AcCl3 (P63/m), Bi on Cl's site
functional: ML-DD-RSH-CAM
remark: further charges may be stable
(1+/0) donor level above the valence band: 3.97 eV

BaRh2SnGe(100) (I4mm)
functional: an ML model of the study of adsorption in HSE06 (starting from r²SCAN's structures)
adsorption energy E_ads of S at the HSE06 level: -1.99 eV